Estimated by a model fitted to DFT

Within ML-predicted HSE06, K on Ga's site next to Sc on Ga's site in β-Ga2O3 is found to have a binding energy at E_F = the conduction band's bottom of 0.1 eV.
Within ML-predicted HSE06, the Si_C substitutional defect with a single Pt atom replacing Si as its nearest neighbour in 4H-SiC is found to have a neutral complex dissociation energy of 1.33 eV.
Within ML-HSE06, a S_N substitution paired with Sn in place of one Al atom in wurtzite AlN is found to have an energy gain upon S_N(+1) + Sn_Al(+1) → S_N–Sn_Al(+2) of -0.8 eV.
Within estimated r2SCAN, migration of interstitial iron in HfZrO4 (space group Pc) (ordered ferroelectric, charge +1) is found to have a kinetic barrier to long-range diffusion of 1.91 eV.
Be at an interstitial site in the first coordination shell of substitutional Ca on the Si site in α-quartz SiO2 was studied in estimated HSE06 (remark: shallow levels aren't counted), where its +2/+1 thermodynamic level below the CBM equals 7.28 eV.
Within ML-estimated HSE06, As on N's site next to Ta on Ga's site in wurtzite GaN (space group P63mc) is found to have a stabilization energy of the pair in As_N(0) + Ta_Ga(+1) → As_N–Ta_Ga(+1) of 0.29 eV.
The 1NN complex of substitutional Be on the In site with a vacancy left by a missing In atom in bixbyite In2O3 was studied in ML-estimated HSE06, where its binding energy of the +1 complex equals 1.45 eV.
Sr on In's site next to interstitial vanadium (V, which isn't a vacancy) in zinc-blende InP (space group F-43m) was studied in estimated HSE06 hybrid DFT, where its binding energy (positive if they attract) (between neutral defects) equals 1.9 eV.
Within ML-predicted HSE06, Lu on Ga's site next to a vacancy of Ga in zinc-blende GaAs (remark: shallow levels aren't counted) is found to have a E(-1/-2) − E_VBM of 0.53 eV.
A Br atom occupying an O site paired with a missing Al atom in α-Al2O3 was studied in estimated HSE06, where its binding energy at E_F = the conduction band's bottom equals 1.72 eV.
A Cu interstitial beside an O vacancy in hexagonal La2O3 was studied in surrogate HSE06, where its binding energy associated with v_O(0) + Cu_i(+1) → v_O–Cu_i(+1) equals 1.03 eV.
Within estimated hybrid DFT (HSE06), F on O's site next to interstitial vanadium (V, which isn't a vacancy) in HfO2 (space group Pca21) is found to have a pairing energy (> 0 is attractive) for F_O^{•} + vanadium_i^{•} → (F_O–vanadium_i)^{••} of -0.15 eV.